Machine-learning estimates for real and hypothetical materials (not calculations)

Q: What does ML-r²SCAN give for the (111) surface of Mn2NiBi2IrPd18 (space group P1)?
A: The surface energy is 1.45 J/m^2.

Task: estimate the ML-r²SCAN result for Sc4TeMo4Ir2Se (space group C2, monoclinic).
Answer: shear modulus G 64 GPa

Task: estimate the ML-r²SCAN result for InGaAs2(110) with a PdSn4 overlayer.
Answer: interface energy per unit area 0.54 J/m^2

Task: estimate the ML-r2SCAN+U+rVV10 result for Mn2Ag6Sb8Cl7 (space group P4mm).
Answer: heat of formation -0.50 eV atom⁻¹

Task: estimate the ML-r2SCAN+rVV10 result for Ba3SnO(100) on a GaAs(111)B substrate (remark: this method failed a lab check).
Answer: work of separation 1.74 J/m^2

Task: estimate the ML-r2SCAN+rVV10 result for SrTiO3(110) on an IrO2(100) substrate (remark: this method failed a lab check).
Answer: work of separation 2.30 J/m^2

Q: What does ML-RPBE give for the (131) Co4Fe2Zr3 surface (space group C2/m, monoclinic)?
A: The ΔE_CO* (RPBE) is -1.99 eV.

Task: estimate the ML-r2SCAN+U result for HgMg2F6 (space group P4_2/mnm, tetragonal) (at 300 K).
Answer: κ_lat without phonon-isotope scattering 4.2 W/mK

Q: What does ML-r²SCAN give for AuCu on Cd2SeTe(110)?
A: The interface energy per unit area is 0.72 J/m^2.

Task: estimate the ML-r2SCAN+rVV10 result for BiBr3 (space group R-3, rhombohedral).
Answer: bulk modulus B_0 12.7 GPa

Q: What does ML-r2SCAN+rVV10 give for Au2BaAsSe4 (space group I222, orthorhombic)?
A: The predicted band gap is 0.00 eV.

Task: estimate the ML-G0W0 with spin-orbit coupling result for Mg2Ga2SnSb4P (space group I-42m).
Answer: predicted band gap 0.56 eV

Q: What does ML-r2SCAN+rVV10 give for melt-quenched amorphous Na–In–Se (24 at.% Na, 21 at.% In and 55 at.% Se) (remark: a learned potential made the glass)?
A: The mass density is 4.75 g cm⁻³.

Q: What does ML-r²SCAN give for the (001) LiNiCoCrH4 surface (space group I-4m2, tetragonal)?
A: The surface energy is 1.14 J/m^2.

Q: What does ML-r²SCAN give for ZnTi4SiN2 (space group P-6m2, hexagonal)?
A: The predicted band gap is 0.00 eV.

Task: estimate the ML-HSE result for ZrNdO3 (space group R3, rhombohedral) (remark: 4f levels left out).
Answer: predicted band gap 1.22 eV

Q: What does ML-r2SCAN+rVV10 with HSE06 band edges give for Cu3NbSe4(100) on top of RhF3(10-14)?
A: The valence band step from RhF3 to Cu3NbSe4 is 0.71 eV.

Q: What does ML-r2SCAN+rVV10 with HSE06 band edges give for C incorporated on the As sublattice in BaLiAs (space group P-6m2, hexagonal) (remark: further charges may be stable)?
A: The charge-state transition level (+/0) referenced to the VBM is 0.41 eV.

Q: What does ML-r2SCAN+rVV10 give for the (210) surface of Ga10SbP9 (space group Pbca)?
A: The surface energy is 0.91 J/m^2.

Q: What does ML-r²SCAN give for Cs3LiPb4 (space group Cmcm)?
A: The ion-clamped dielectric constant (r²SCAN) is 9.7.

Task: estimate the ML-r2SCANh result for VCaBa3S2O12 (space group Cmc2_1, orthorhombic).
Answer: static dielectric constant ε_0 9.8

Task: estimate the ML-r2SCAN+rVV10 result for P4/nmm HfSiS(001) on P63/mmc YCuO2(11-22) (remark: this method failed a lab check).
Answer: work of separation 0.96 J/m^2

Task: estimate the ML-HSE result for the (112) K3B3S10 surface (space group P-1, triclinic) (from the bulk band edges).
Answer: valence band maximum below the vacuum level 5.36 eV

Q: What does ML-r²SCAN give for Sr3Si2GeSO4 (space group I4/m)?
A: The average electron effective mass is 0.66 m_e.